Estimated by a model fitted to DFT

Compound, Symmetry, System, Functional, Remark, Result
β-Si3N4, -, Hf atom occupying a Si site beside a Br_N substitution, ML-predicted HSE06, -, binding energy (positive if they attract) (Br_N(+2) + Hf_Si(0) → Br_N–Hf_Si(+2)) 0.38 eV
NiSi2, -, "Mo_Si bound to a nearest-neighbour Si vacancy, fluorite-type", ML-predicted r2SCAN, -, migration energy 1.84 eV
3C-SiC, -, complex of a single B atom replacing Si and Cl occupying one C site at nearest-neighbour separation, ML-estimated HSE06, -, pair binding energy for a Fermi level at mid-gap 3.07 eV
α-Al2O3, -, nearest-neighbor pair of a Ni_i interstitial and a Be atom occupying an Al site, ML-predicted HSE06, shallow levels aren't counted, position of the +2/+1 level above the VBM 1.24 eV
wurtzite GaN, -, Ga_i-H_i complex, surrogate HSE06, -, binding energy of the +4 complex -0.98 eV
cuprite Cu2O, -, complex of silicon on the copper site and a hydrogen interstitial, estimated HSE06, -, reaction energy gain for Si_Cu(0) + H_i(0) → Si_Cu–H_i(0) 1.25 eV
rutile SnO2, -, Lu occupying one Sn site as a nearest neighbour of a single Sn vacancy, estimated HSE06, shallow levels aren't counted, charge transition level (-1/-2) below the conduction band minimum 0.45 eV
cubic Y2O3, Ia-3, one B atom in place of a host Y atom directly beside Li occupying one Y site, surrogate HSE06, -, binding energy of the neutral pair 1.32 eV
BAs, -, "Hf_B–V_B complex [+2], zinc-blende", estimated r2SCAN, -, migration barrier 3.64 eV
diamond cubic Si, Fd-3m, single Cu interstitial and Cr at an interstitial site side by side, surrogate HSE06, -, binding energy (positive if they attract) (between neutral defects) 0.66 eV
ceria (CeO2), Fm-3m, complex of magnesium at a cerium site and scandium on the cerium site, ML-predicted HSE06, -, binding energy for Mg_Ce(0) + Sc_Ce(-1) → Mg_Ce–Sc_Ce(-1) 0.73 eV
CuAu-I ordered InGaAs2, P-4m2, "nearest-neighbour configuration of the Mn-on-In substitution and substitutional Si on the Ga site, an ordered alloy", ML-predicted HSE06, -, charge-conserving binding energy for Mn_In(-1) + Si_Ga(+1) → Mn_In–Si_Ga(0) 0.28 eV
bixbyite In2O3, Ia-3, nearest-neighbor pair of substitutional Sc on the In sublattice and Li substituting for In, ML-HSE06, -, neutral complex dissociation energy 0.44 eV
monoclinic ZrO2, -, Si on the Zr site beside Al in place of one Zr atom, ML-predicted HSE06, shallow levels aren't counted, transition level below conduction band (+2/+1) 4.78 eV
TiO2, -, "+1 state of the P_O-V_O pair, anatase", estimated HSE06, -, long-range migration barrier 2.11 eV
beta-Ga2O3, -, Fe occupying one Ga site directly beside C at an interstitial site, ML-estimated HSE06, -, equilibrium binding energy at the conduction band's bottom 0.53 eV
"zircon, ZrSiO4", -, Ge_Zr-F_i pair, estimated HSE06, -, complex binding energy with E_F at mid-gap 0.23 eV
CaF2, Fm-3m, C_F-Co_i pair, ML-HSE06, shallow levels aren't counted, +6/+4 charge-state transition energy above the VBM 2.85 eV
hexagonal La2O3, P-3m1, one Sn atom in place of a host La atom adjacent to Sn at a site normally held by La, estimated HSE06, shallow levels aren't counted, transition level above valence band (-4/-6) 5.2 eV
baddeleyite-type HfO2, -, Fe at an interstitial site with S at a site normally held by O as its nearest neighbour, ML-HSE06, -, binding energy for all-neutral constituents 0.46 eV
rhombohedral LaAlO3, -, Be_La-Zn_Al pair, estimated HSE06, -, binding energy (positive if they attract) (Fermi level at mid-gap) 0.11 eV
litharge-type SnO, -, Hf occupying one Sn site as a nearest neighbour of a single N atom replacing O, surrogate HSE06, -, complex binding energy with E_F at the valence band's top 0.22 eV
HfZrO4, Pc, "Cd in place of one Zr atom paired with a vacant Zr site, an ordered alloy", ML-predicted HSE06, -, stabilization energy of the pair in Cd_Zr(0) + v_Zr(0) → Cd_Zr–v_Zr(0) 1.23 eV
2H-AlN, -, "Ge substituting for Al paired with an extra, interstitial C atom", surrogate HSE06, shallow levels aren't counted, location of ε(-1/-3) above the valence band edge 5.33 eV
zinc-blende ZnSe, F-43m, lanthanum on the zinc site paired with substitutional lithium on the zinc sublattice, ML-estimated HSE06, -, binding energy (positive if they attract) (La_Zn(+1) + Li_Zn(-1) → La_Zn–Li_Zn(0)) 0.45 eV
α-Ge, -, substitutional arsenic on the germanium sublattice next to a lithium atom at an interstitial site, ML-predicted HSE06, shallow levels aren't counted, transition level above valence band (+2/0) 0.56 eV
quartz-type GeO2, -, 1NN complex of a single Al atom replacing Ge with one In atom in place of a host Ge atom, ML-predicted HSE06, -, neutral binding energy 0.77 eV
wurtzite ZnO, -, Te_O-Zn_O complex, ML-HSE06, -, binding energy associated with Te_O(0) + Zn_O(0) → Te_O–Zn_O(0) 0.67 eV
ZnS, -, "Li interstitial [+1], zinc-blende", estimated r2SCAN, -, hopping barrier for long-range diffusion 0.58 eV
bulk 2H-WSe2, -, Si_Se-F_i pair, ML-predicted HSE06, -, association energy for Si_Se(0) + F_i(-1) → Si_Se–F_i(-1) 0.53 eV
orthorhombic NiSi, -, Ge(Si) diffusing via V(Si), surrogate r2SCAN, -, rate-limiting migration barrier 1.59 eV
InGaZnO4, P2/m, "complex of silver on the indium site and substitutional arsenic on the gallium sublattice, an ordered alloy", ML-HSE06, -, fixed-charge binding energy (q = +1) 0.81 eV